Estimated by a model fitted to DFT

ML-estimated r²SCAN+rVV10 gives a SrAgP (10-12)/BeO (10-10) stack a work of separation of 1 J m-2. ML-estimated r²SCAN+rVV10 gives P63/mcm Ti5Si3(10-11) on Pnma SnS(100) (remark: this method failed a lab check: work of separation) a work of separation of 2.17 J m-2. ML-estimated r²SCAN+rVV10 predicts that a Ti2GaN (0001)/Ag (110) stack has a work of separation of 3.09 J m-2. ML-estimated r²SCAN+rVV10 gives a Bi2O2Se (112)/ThO2 (110) stack a work of separation of 1.14 J m-2. ML-estimated r²SCAN+rVV10 predicts that Fd-3m LiGa(100) on P63/mmc K3Bi(0001) (remark: this method failed a lab check: work of separation) has a work of separation of 0.63 J m-2. ML-estimated r²SCAN+rVV10 gives R32 Ni3Se2(11-20) on Cmcm Fe3Al2Si4(010) a work of separation of 3.8 J m-2. ML-estimated r²SCAN+rVV10 gives a LaPd3 (111)/CuSe2 (001) stack a work of separation of 2.22 J m-2. ML-estimated r²SCAN+rVV10 gives a ThTe (110)/Ga2Se3 (010) stack (remark: this method failed a lab check: work of separation) a work of separation of 1.75 J m-2. ML-estimated r²SCAN+rVV10 predicts that P63/mmc Tb(10-11) on P6/mmm TaB2(0001) has a work of separation of 4.42 J m-2. ML-estimated r²SCAN+rVV10 gives Immm CsS(010) on P-3m1 Ba5Ta4O15(0001) a work of separation of 0.34 J m-2. ML-estimated r²SCAN+rVV10 gives a CoSi (100)/MgF2 (110) stack (remark: this method failed a lab check: work of separation) a work of separation of 0.66 J m-2. ML-estimated r²SCAN+rVV10 gives P63/mcm Hf5Si3(0001) on Pnnm FeAs2(010) (remark: this method failed a lab check: work of separation) a work of separation of 3.14 J m-2.